Values estimated by a neural network for known or invented materials:

Within ML-r2SCAN+rVV10 with HSE06 band edges, a Pd atom occupying a Se lattice site in MoSe₂ (R3, rhombohedral) (remark: further charges may be stable) is found to have a (1+/0) charge transition level above the VBM of 0.24 eV. Within ML-r2SCAN+rVV10, a Cu₃Sn(001) (Pmmn)/Ta₂O₅(100) (C2/c) junction (remark: this method failed a lab check) is found to have a work of separation of 0.59 J m-2. The (113) surface of Tb3Ru4Bi (P4/mmm) was studied in ML-r2SCAN+rVV10, where its surface energy γ equals 1.70 J m-2. Within ML-r2SCAN+rVV10 with HSE06 band edges, Ru(0001) on a Si₂N₂O(110) substrate is found to have an electron Schottky barrier of 4.23 eV. Within ML-r²SCAN, AsSb₂Te₂ (C2/m, monoclinic) is found to have an intraband plasma frequency of 1.20 eV. Within ML-r2SCAN+rVV10, a RbF(100) (Fm3̄m)/RuSi(100) (P2₁3) junction, fit 2 (remark: this method failed a lab check) is found to have a work of separation of 0.72 J m-2. Within ML-r²SCAN, BaDyCuO3 (Cmcm) is found to have a r2SCAN-BTE orientationally averaged lattice thermal conductivity at 300 K in the isotopically pure limit of 4.1 W m-1 K-1. A N atom occupying a Se lattice site in Se₂Si (Ibam, orthorhombic) was studied in ML-r2SCAN+rVV10 with HSE06 band edges (remark: further charges may be stable), where its (0/1−) charge transition level above the VBM equals 0.97 eV. O₁₂PbSc₂Se₄ (P1, triclinic) was studied in ML-HSE, where its estimated electronic band gap equals 5.15 eV. DyMoO₄ (P1̄, triclinic) was studied in ML-HSE (remark: 4f levels left out), where its estimated electronic band gap equals 2.00 eV. crystalline TaTiC2 on amorphous Al2O3 was studied in ML-r²SCAN (remark: a learned potential made the glass; this method failed a lab check), where its WF_eff equals 3.95 eV. the Ir(111)–ML SnSe₂ interface was studied in ML-r2SCAN+rVV10, where its unrelaxed work of separation W_sep equals 2.80 J m-2.